Throughout this document, values are a machine-learned model's estimates of what the named functional would produce, not calculations or measurements. Some random noise has been added.

With exchange and correlation described by estimated r2SCAN, the work of adhesion (energy per area to part the interface into relaxed surfaces, leaving the impurity where the energy is lower) for the Ir (111)-on-rhombohedral MoB2-structured MoB2 (01-12) interface carrying chlorine at a coverage of 0.14 ML (remark: not checked against measurements) is 1.66 J m⁻².
Estimated r2SCAN | the sodium interstitial at the interface that Ge (001) forms with Zr2Si (remark: an idealized interface) | segregation energy per atom (most stable interface position minus a position inside the semiconductor) | -1.33 eV
When calcium on the tungsten site paired with the tungsten vacancy in 2H-WSe2 is treated with estimated HSE06, the complex binding energy for neutral defects (isolated defects minus complex) is 0.80 eV.
Estimated r2SCAN+rVV10 puts the separation energy per unit area (after relaxation, impurity kept on the side that minimizes the energy) for an overlayer of Bi (0001) on wurtzite-structured AlN (10-10) with 8.3 atoms of oxygen per square nanometre at the buried interface (remark: this method failed its lab check) at 1.4 J m⁻².
Using estimated r2SCAN+rVV10, we find that the relaxed work of separation (cost per unit area of detaching the film, with the impurity on the more favourable face) for a film of Au (111) on rock salt-structured NbC (110) with 1.2e15 fluorine atoms per square centimetre at the interface (remark: this method has passed no lab check, and failed one on pairs that react) is about 0.62 J m⁻².
Here the binding energy of the complex for neutral pair from neutral constituents (positive = bound) for O_{Si}-Ni_{i} in diamond cubic silicon (Fd-3m) is given by estimated HSE06 as about 1.9 eV.
Estimated r2SCAN segregation energy (minimum dopant energy over interface sites minus its energy within the semiconductor) for one nickel atom in an interstitial position at the interface of WNi4 on Si (110) (remark: an idealized interface): about -1.2 eV.
At the estimated r2SCAN level, the relaxed work of separation (cost per unit area of detaching the film, with the impurity on the more favourable face) for a film of Tl (0001) on aluminium diboride-structured MgB2 (10-11) with silicon impurities at 8.7e14 cm⁻² at the interface (remark: not checked against measurements) is 1.0 J m⁻².
The complex binding energy (positive = bound) for neutral pair from neutral constituents that estimated HSE06 assigns to a pair made of a missing N atom and W at the B position in h-BN (P63/mmc, hexagonal) is about 4.0 eV.
Our estimated r2SCAN+rVV10 estimate of the relaxed work of separation (cost per unit area of detaching the film, with the impurity on the more favourable face) for Sb (0001) in contact with ruthenium diboride-structured RuB2 (110) across an interface containing 7.6 atoms of carbon per square nanometre (remark: this method has passed no lab check, and failed one on pairs that react) is 0.9 J m⁻².
If estimated r2SCAN is used for Al-terminated 211 MAX-structured Ti2AlC (0001) coated with TiN (001), with fluorine at a dose of 1.2e15 cm^-2 at the boundary (remark: not checked against measurements), the resulting work of separation after relaxation is about 0.8 J m⁻².
Our estimated r2SCAN estimate of the segregation energy (negative when the best interface site is more stable than a site inside the semiconductor) for the magnesium-on-Si substitution where ScTaO4 meets Si (001) (remark: an idealized interface; a learned potential made the glass) is -3.8 eV.
Turning to the H-Zn pair (H_i–Zn_Si) in zinc-blende Si0.5Ge0.5 (an ordered alloy), the estimated HSE06 pairing energy for neutral defects (energy cost of separating the pair) amounts to 2.0 eV.
[estimated r2SCAN] The film-substrate work of separation (including relaxation, with the impurity remaining on the surface where it is more stable) for Zn (0001) deposited over 7.8e14 hydrogen atoms per square centimetre on W-terminated tungsten carbide-structured WC (0001) (remark: not checked against measurements) is 1.7 J m⁻².
For a complex of one vacancy and three P and one Te on adjoining lattice sites in α-Ge (remark: all defects neutral), we find the estimated HSE06 total cluster binding energy to be 6.87 eV.
